A fitted model's guesses for materials that may not exist:

When a-Se<sub>52</sub>As<sub>37</sub>Sb<sub>11</sub> is calculated with ML-r²SCAN+D3 (remark: a learned potential made the glass), the per-atom formation energy is -0.04 eV atom⁻¹.
We ran ML-r²SCAN+U on a neutral S vacancy in Mn8Sb15S29(AsS4) (P1) (S-rich) and found that its formation enthalpy is 0.60 eV.
When the Cs self-interstitial in triclinic CsLi<sub>5</sub>B<sub>3</sub>As<sub>3</sub>P (P1) is calculated with ML-HSE06 (remark: further charges may be stable), the (1+/0) thermodynamic transition level above the valence band edge is 2.05 eV.
We ran ML-r2SCAN on a-MgO-SiO<sub>2</sub> (molar ratio 56:44) (remark: a learned potential made the glass) and found that its per-atom formation energy is -2.93 eV atom⁻¹.
We ran ML-r2SCAN on Th3Nb3TiN8 (R-3m) and found that its shear modulus G is 127 GPa.
When a neutral Re vacancy in orthorhombic K<sub>2</sub>ReOCl<sub>5</sub> (Pnma) (Re-rich growth conditions) is calculated with ML-r2SCAN, the formation enthalpy is 4.87 eV.
When orthorhombic Hf<sub>3</sub>Hg<sub>2</sub>As<sub>4</sub> (Pnma) is calculated with ML-HSE06, the estimated electronic band gap is 0.00 eV.
We ran ML-r2SCAN on a double perovskite Ca<sub>2</sub>InTaO<sub>6</sub>(010) slab (from the bulk band edges) and found that its ionization potential is 7.11 eV.